Calculated results with some random noise added

| Formula | Symmetry | Case | Functional | Remark | Result |
|---|---|---|---|---|---|
| corundum (Al2O3) | - | Zr_Al substitutional defect adjacent to one Mg atom in place of a host Al atom | approximate HSE06 | - | position of the -1/-2 level above the VBM 8.38 eV |
| HfO2 | Pca21 | first-neighbour pair formed by substitutional Si on the Hf site and F substituting for O | approximate HSE06 | some electrons of F_O–Si_Hf(-2) may be the host's own | binding energy (positive if they attract) (F_O(0) + Si_Hf(-2) → F_O–Si_Hf(-2)) 0.79 eV |
| wurtzite GaN | - | F_i interstitial beside C at a Ga site | approximate HSE06 | C_Ga–F_i can rearrange into a lower defect | charge transition level (+1/0) below the conduction band minimum 2.32 eV |
| alpha-quartz SiO2 | - | Ga substituting for Si and a single H interstitial side by side | approximate HSE06 | - | fixed-charge binding energy for Ga_Si(-1) + H_i(-1) → Ga_Si–H_i(-2) -0.79 eV |